{"compound": "YZr2Ge2", "space_group": "No. 139", "method": "ML-DFT (r2SCAN)", "interband imaginary permittivity ε″ at 3 eV": 13}
{"compound": "Ba2AuMg3Sn4", "space_group": "No. 115", "method": "ML-DFT (r2SCAN)", "interband imaginary permittivity ε″ at 3 eV": 16}
{"compound": "Ag2Co3AuSe8", "space_group": "No. 160", "method": "ML-DFT (r2SCAN)", "interband imaginary permittivity ε″ at 3 eV": 10}
{"compound": "LaCo2BP", "space_group": "No. 107", "method": "ML-DFT (r2SCAN)", "interband imaginary permittivity ε″ at 3 eV": 10}
{"compound": "Zr3Al2", "space_group": "No. 136", "method": "ML-DFT (r2SCAN)", "interband imaginary permittivity ε″ at 3 eV": 13}
{"compound": "SrLa6Mg10In4Pd", "space_group": "No. 26", "method": "ML-DFT (r2SCAN)", "interband imaginary permittivity ε″ at 3 eV": 9}
{"compound": "Y2CuIn8", "space_group": "No. 123", "method": "ML-DFT (r2SCAN)", "interband imaginary permittivity ε″ at 3 eV": 12}
{"compound": "Y3In4Ni2PtAu2", "space_group": "No. 12", "method": "ML-DFT (r2SCAN)", "interband imaginary permittivity ε″ at 3 eV": 12}
{"compound": "Ca5La2Ge6B10", "space_group": "No. 115", "method": "ML-DFT (r2SCAN)", "interband imaginary permittivity ε″ at 3 eV": 11}
{"compound": "Pd5AlSi", "space_group": "P4/mmm", "method": "ML-DFT (r2SCAN)", "interband imaginary permittivity ε″ at 3 eV": 11}
{"compound": "F4Ni5Bi4", "space_group": "R3m", "method": "ML-DFT (r2SCAN)", "interband imaginary permittivity ε″ at 3 eV": 11}
{"compound": "Cu2BiSe4", "space_group": "No. 2", "method": "ML-DFT (r2SCAN)", "interband imaginary permittivity ε″ at 3 eV": 11}
{"compound": "La3BC3", "space_group": "No. 123", "method": "ML-DFT (r2SCAN)", "interband imaginary permittivity ε″ at 3 eV": 6.4}
{"compound": "Y6Sn2SbTe3", "space_group": "No. 12", "method": "ML-r²SCAN+rVV10", "interband imaginary permittivity ε″ at 3 eV": 9}
{"compound": "HfTi2N", "space_group": "No. 12", "method": "ML-DFT (r2SCAN)", "interband imaginary permittivity ε″ at 3 eV": 13}
{"compound": "SrAu3Al3", "space_group": "No. 11", "method": "ML-DFT (r2SCAN)", "interband imaginary permittivity ε″ at 3 eV": 11}